Machine-learning estimates, not calculations

{"compound": "cubic Au(100) with a cubic Po(100) overlayer", "method": "ML-r²SCAN+rVV10", "work of separation per unit area [J/m2]": 1.31}
{"compound": "hexagonal Zr5Al3C(0001) with a hexagonal C(0001) overlayer", "method": "ML-r²SCAN+rVV10", "work of separation per unit area [J/m2]": 1.09}
{"compound": "orthorhombic Ta5B6(010) with a hexagonal VP(10-10) overlayer", "method": "ML-r²SCAN+rVV10", "work of separation per unit area [J/m2]": 4.95}
{"compound": "tetragonal Ag2BaGeS4(001) with a monoclinic TaAs2(20-1) overlayer", "method": "ML-r²SCAN+rVV10", "remark": "this method failed a lab check: work of separation", "work of separation per unit area [J/m2]": 0.64}
{"compound": "F-43m BP(100) on C2/m MgV2O6(10-1)", "method": "ML-r²SCAN+rVV10", "work of separation per unit area [J/m2]": 1.59}
{"compound": "tetragonal HfH2(112) with a tetragonal Fe2B(001) overlayer", "method": "ML-r²SCAN+rVV10", "work of separation per unit area [J/m2]": 3.1}
{"compound": "Fm-3m Ir(100) on I41/amd BaCu2O2(001)", "method": "ML-r²SCAN+rVV10", "remark": "this method failed a lab check: work of separation", "work of separation per unit area [J/m2]": 1.84}
{"compound": "rhombohedral NaHF2(01-12) with a hexagonal NbSi2(0001) overlayer", "method": "ML-r²SCAN+rVV10", "remark": "this method failed a lab check: work of separation", "work of separation per unit area [J/m2]": 0.81}
{"compound": "C2 Ni5Ge3(100) on Pm-3m SrZrO3(100)", "method": "ML-r²SCAN+rVV10", "remark": "this method failed a lab check: work of separation", "work of separation per unit area [J/m2]": 1.58}
{"compound": "tetragonal YSi2(001) with an orthorhombic ZrSi2(010) overlayer", "method": "ML-r²SCAN+rVV10", "work of separation per unit area [J/m2]": 3.03}
{"compound": "tetragonal Mn3Ga(001) with a hexagonal Mg(0001) overlayer", "method": "ML-r²SCAN+rVV10", "work of separation per unit area [J/m2]": 2.21}
{"compound": "TiAl(101) on an YTaO4(−111) (M′-fergusonite type) substrate", "method": "ML-r²SCAN+rVV10", "remark": "this method failed a lab check: a work of adhesion's change between two substrates", "interface separation energy [J/m2]": 1.52}
{"compound": "P63/mmc La(0001) on Cmcm Hf3AlN(021)", "method": "ML-r²SCAN+rVV10", "work of separation per unit area [J/m2]": 2.51}
{"compound": "orthorhombic YGe(010) with a cubic Y2C3(110) overlayer", "method": "ML-r²SCAN+rVV10", "work of separation per unit area [J/m2]": 2.05}
{"compound": "tetragonal CaHCl(001) with an orthorhombic LaYO3(100) overlayer", "method": "ML-r²SCAN+rVV10", "work of separation per unit area [J/m2]": 0.39}
{"compound": "orthorhombic Sr2Sn(001) with a tetragonal Cu2WS4(001) overlayer", "method": "ML-r²SCAN+rVV10", "work of separation per unit area [J/m2]": 0.75}
{"compound": "I4/mmm Pt2Si(100) on F-43m InP(100)", "method": "ML-r²SCAN+rVV10", "remark": "this method failed a lab check: work of separation", "work of separation per unit area [J/m2]": 2.23}
{"compound": "tetragonal CuAlSe2(110) with a cubic SiGe(110) overlayer", "method": "ML-r²SCAN+rVV10", "work of separation per unit area [J/m2]": 1.74}
{"compound": "rhombohedral Ga2O3(0001) with a cubic Nb(110) overlayer", "method": "ML-r²SCAN+rVV10", "remark": "this method failed a lab check: work of separation", "work of separation per unit area [J/m2]": 2.12}
{"compound": "cubic ScNiBi(110) with a cubic YZn(110) overlayer", "method": "ML-r²SCAN+rVV10", "remark": "this method failed a lab check: work of separation", "work of separation per unit area [J/m2]": 2.27}
{"compound": "cubic ScAl3(111) with a cubic Li(110) overlayer", "method": "ML-r²SCAN+rVV10", "work of separation per unit area [J/m2]": 1.55}
{"compound": "cubic MgCu2(100) with a cubic NbN(100) overlayer", "method": "ML-r²SCAN+rVV10", "work of separation per unit area [J/m2]": 1.81}
{"compound": "cubic BaS(100) with a tetragonal RuO2(101) overlayer", "method": "ML-r²SCAN+rVV10", "remark": "this method failed a lab check: work of separation", "work of separation per unit area [J/m2]": 0.97}
{"compound": "orthorhombic TiB(101) with a cubic PrB6(111) overlayer", "method": "ML-r²SCAN+rVV10", "work of separation per unit area [J/m2]": 3.19}